Estimates, from a fitted model

Columns: ML-estimated elastic stiffness c_11 [GPa]; ML-estimated volume per atom [Å³/atom]; ML-estimated modulus of compression [GPa]
Mg3TcO5: 259, 10.32, 146
Cs$_{0.98}$Rb$_{0.02}$Br: 32.8, 40.0, 15.7
CrGe$_{2}$: 211, 14.39, 118
W$_{0.8}$Mo$_{0.2}$N$_{0.86}$: 645, 10.53, 382
Sr3Li5F11: 103, 12.17, 63
GaHgCl$_{4}$: 23.3, 28.2, 13.8
Fe$_{0.63}$Zn$_{0.07}$Mg$_{0.2}$Mn$_{0.1}$O$_{2}$H$_{2}$: 125, 8.25, 64
Tl$_{2}$V (P6$_{4}$22, No. 181): 85, 21.8, 59